# A fitted model's guesses for known or invented materials

ML-r2SCAN run on Ni6Cu5Ba (Cmmm) finished: estimated band gap with spin-orbit coupling = 0.00 eV
ML-r2SCAN run on Ba2Ca3YFe4Cu6 (P3m1) finished: interband ε2 (0.75 eV) = 44.2
ML-r²SCAN+U shifted to the HSE06 gap run on Cu4Sn2P15O45 (P321) finished: estimated onset above band gap = 0.076 eV
ML-HSE06 run on CsAsSe2 (Pbca), S-on-As substitution (S_As) (remark: further charges may be stable) finished: transition level below conduction band (+1/0) = 1.40 eV